Rough figures, taken from calculations and perturbed at random

approximate HSE06 predicts that As on Si's site next to interstitial H in zinc-blende SiGe in F-43m (an ordered alloy) (remark: As_Si–H_i(0) can rearrange into a lower defect; As_Si–H_i can rearrange into a lower defect) has a binding energy for E_F = E_v + E_g/2 (energy released on pairing) of 0.28 eV.
approximate HSE06 gives Si on Hf's site next to Ta on Hf's site in HfO2 in Pca21 a binding energy for (Si_Hf–Ta_Hf)^+ formed from Si_Hf^0 + Ta_Hf^+ (energy released on pairing) of 0.25 eV.
approximate HSE06 gives a pair made of a Si atom occupying an In lattice site and a Si atom occupying an In lattice site in bixbyite indium(III) oxide a binding energy for (Si_In–Si_In)^2+ formed from Si_In^+ + Si_In^+ (energy released on pairing) of 0.13 eV.
approximate HSE06 predicts that a pair made of a P atom occupying a Ge lattice site and a F atom occupying an O lattice site in alpha-quartz germania in P3121, #152 has a binding energy for Fermi level at the host's own trapped hole's level (energy released on pairing) of -0.61 eV.
approximate HSE06 predicts that a pair made of interstitial N and a B atom occupying a Ga lattice site in wurtzite gallium(III) nitride has a binding energy for (B_Ga–N_i)^3+ formed from B_Ga^+ + N_i^2+ (energy released on pairing) of 1.83 eV.
approximate HSE06 gives a pair made of a missing Cu atom and a Zn atom occupying a Cu lattice site in cuprite (copper(I) oxide) (remark: the host may rearrange around v_Cu(0)) a binding energy for neutral pair from neutral constituents (energy released on pairing) of 2.97 eV.
approximate HSE06 gives Si on Zr's site next to Ti on Zr's site in monoclinic ZrO2 in P21/c (remark: some electrons of Si_Zr–Ti_Zr(-3) may be the host's own; some electrons of Si_Zr(-2) may be the host's own) a binding energy for n-type limit, E_F = E_c (energy released on pairing) of -0.1 eV.
approximate HSE06 predicts that a pair made of a N atom occupying a S lattice site and a F atom occupying a S lattice site in 2H-molybdenum disulphide in P63/mmc, #194 has a binding energy for (F_S–N_S)^- formed from F_S^0 + N_S^- (energy released on pairing) of 0.31 eV.
approximate HSE06 predicts that a pair made of a substitutional In dopant and a substitutional Ga dopant in germanium-I has a binding energy for (Ga_Ge–In_Ge)^2- formed from Ga_Ge^- + In_Ge^- (energy released on pairing) of -0.69 eV.
approximate HSE06 predicts that Be on Ga's site next to interstitial H in CuAu-I ordered InGaAs2 in P-4m2 (an ordered alloy) has a binding energy for E_F = E_v + E_g/2 (energy released on pairing) of 0.36 eV.
approximate HSE06 predicts that a pair made of C at an interstitial site and a substitutional Al dopant in c-silicon (remark: Al_Si–C_i can rearrange into a lower defect) has a binding energy for neutral pair from neutral constituents (energy released on pairing) of 1.51 eV.
approximate HSE06 predicts that a pair made of interstitial C and an Al atom occupying a Si lattice site in 4H-silicon carbide has a binding energy for (Al_Si–C_i)^0 formed from Al_Si^- + C_i^+ (energy released on pairing) of 0.99 eV.
approximate HSE06 gives F on O's site next to N on O's site in cubic Y2O3 in Ia-3 a binding energy for (F_O–N_O)^0 formed from F_O^+ + N_O^- (energy released on pairing) of 0.39 eV.
approximate HSE06 gives a pair made of a Mg atom occupying a B lattice site and a Be atom occupying a B lattice site in h-boron nitride in P63/mmc, #194 (remark: Be_B–Mg_B(0) has rearranged away from the named sites) a binding energy for (Be_B–Mg_B)^0 formed from Be_B^- + Mg_B^+ (energy released on pairing) of 1.45 eV.
approximate HSE06 predicts that Mo on W's site next to N on S's site in 2H-WS2 in P63/mmc has a binding energy for E_F = E_v + E_g/2 (energy released on pairing) of -0.09 eV.
approximate HSE06 predicts that a pair made of a missing In atom and a S atom occupying a P lattice site in zinc-blende indium(III) phosphide in F-43m, #216 (remark: S_P–v_In(+1) can rearrange into a lower defect; S_P–v_In can rearrange into a lower defect; v_In(0) can rearrange into a lower defect; the host may rearrange around v_In(0); v_In can rearrange into a lower defect) has a binding energy for (S_P–v_In)^+ formed from S_P^+ + v_In^0 (energy released on pairing) of 0.01 eV.
approximate HSE06 gives K on Sn's site next to Y on Sn's site in alpha-SnO in P4/nmm a binding energy for neutral pair from neutral constituents (energy released on pairing) of 1.26 eV.
approximate HSE06 gives a pair made of H at an interstitial site and a Sn atom occupying a Zn lattice site in zincite (zinc(II) oxide) a binding energy for (Sn_Zn–H_i)^+ formed from Sn_Zn^+ + H_i^+ + e⁻ (energy released on pairing) of 1.13 eV.
approximate HSE06 gives a pair made of a missing O atom and a Ti atom occupying a Mg lattice site in B1 magnesia a binding energy for (Ti_Mg–v_O)^2+ formed from Ti_Mg^+ + v_O^+ (energy released on pairing) of -0.3 eV.
approximate HSE06 predicts that Al on Hf's site next to La on Hf's site in HfZrO4 in Pc (an ordered alloy) (remark: the host may rearrange around Al_Hf–La_Hf(+1); the host may rearrange around La_Hf(+1)) has a binding energy for (Al_Hf–La_Hf)^+ formed from Al_Hf^0 + La_Hf^+ (energy released on pairing) of 1.44 eV.
approximate HSE06 gives an oxygen–beryllium divacancy in wurtzite beryllia a binding energy for (v_Be–v_O)^- formed from v_Be^2- + v_O^+ (energy released on pairing) of 2.27 eV.
approximate HSE06 predicts that a pair made of a P atom occupying a Si lattice site and a Mg atom occupying a Si lattice site in α-quartz silicon dioxide has a binding energy for (Mg_Si–P_Si)^- formed from Mg_Si^2- + P_Si^+ (energy released on pairing) of 2.97 eV.
approximate HSE06 gives a pair made of a W atom occupying an In lattice site and a Hf atom occupying an In lattice site in IGZO in P2/m, #10 (long-range-ordered alloy) a binding energy for neutral pair from neutral constituents (energy released on pairing) of 0.01 eV.
approximate HSE06 predicts that a pair made of a La atom occupying an Al lattice site and a C atom occupying an O lattice site in α-aluminum oxide in R-3c, #167 has a binding energy for (C_O–La_Al)^- formed from C_O^- + La_Al^0 (energy released on pairing) of 0.15 eV.